Estimates, from a fitted model

Columns: ML-estimated maximum zone-centre phonon frequency [cm⁻¹]; ML-estimated indentation hardness [gigapascals]
OSb2 | 400 2.6
WCdCa2O6 | 810 6.4
LaNdO3 | 560 6.0
HgNa4As2 | 270 1.7
NaLaMo2S8 | 500 2.1
TlBiGe3O9 | 880 5.6
ZnK2SiO4 | 940 4.0
NaEu2H3Se | 870 2.4
Te2Se2I2O15 | 910 3.4
CdBi0.15Sb0.85 | 160 1.5
Co2O3 | 670 16
ZnRb2C3Cl13 | 930 0.72
Fe5Ho3O12 | 720 11
Eu0.9Sr0.1O0.96 | 270 5.6
NiKH3 | 1300 2.0
FeSe1.4775S0.4925 | 380 6.2
La3AlC | 340 3.2
AlPt3B | 610 6.8
KAuN2 | 1400 1.6
ordered Zr0.5Ti0.5S2 | 360 1.9
Fe2S0.25Te0.75O6 | 920 7.6
DyFeS3 | 360 3.4
AlTaS4 | 490 2.9
Ca3V2Ge6Bi6O29 | 910 4.9